Surrogate-model predictions

{"formula": "I4/m Ti4O5(001) on Pnnm FeP2(010)", "xc": "ML-r2SCAN+rVV10", "remark": "this method failed a lab check: work of separation", "interfacial work of separation [J/m^2]": 2.1}
{"formula": "Ni (111) in contact with LiTaO3 (10−10) (lithium niobate type)", "xc": "ML-r2SCAN+rVV10", "remark": "this method failed a lab check: a work of adhesion's change between two substrates", "interfacial work of separation [J/m^2]": 1.5}
{"formula": "PdHg (101) [P4/mmm]/W2C (010) [Pbcn] interface", "xc": "ML-r2SCAN+rVV10", "interfacial work of separation [J/m^2]": 3}
{"formula": "Ir (111) [Fm-3m]/HfO2 (111) [Fm-3m] interface", "xc": "ML-r2SCAN+rVV10", "remark": "this method failed a lab check: work of separation", "interfacial work of separation [J/m^2]": 1.4}
{"formula": "TiAl3 (101) [I4/mmm]/GaTe (20-1) [C2/m] interface", "xc": "ML-r2SCAN+rVV10", "remark": "this method failed a lab check: work of separation", "interfacial work of separation [J/m^2]": 0.8}
{"formula": "Al (100) [Fm-3m]/TbZn (100) [Pm-3m] interface", "xc": "ML-r2SCAN+rVV10", "interfacial work of separation [J/m^2]": 2.5}
{"formula": "Ni (001) in contact with MoSi-ended Mo3Si (001) (A15 type)", "xc": "ML-r2SCAN+rVV10", "remark": "this method has passed no lab check, and failed one on pairs that react", "interfacial work of separation [J/m^2]": 4.6}
{"formula": "Rh (110) [Fm-3m]/Nb3Te (111) [Pm-3n] interface", "xc": "ML-r2SCAN+rVV10", "interfacial work of separation [J/m^2]": 5.7}